Machine-learning estimates, not calculations

Compound & Functional & Remark & Work of separation [J/m²] \\
\hline
Tl2PtCl6(111) (Fm-3m) grown on RbErO2(0001) (R-3m) & ML-predicted r2SCAN+rVV10 & - & 0.51 \\
Im-3m Ta(111) on F-43m AlP(110) & ML-predicted r2SCAN+rVV10 & this method failed a lab check: work of separation & 3.11 \\
I4/mmm VNi3(112) on P63/mmc Pt2B(0001) & ML-predicted r2SCAN+rVV10 & - & 4.56 \\
Ni2Ge(100) (Pnma) grown on GdNbO4(010) (C2/c) & ML-predicted r2SCAN+rVV10 & this method failed a lab check: work of separation & 1.01 \\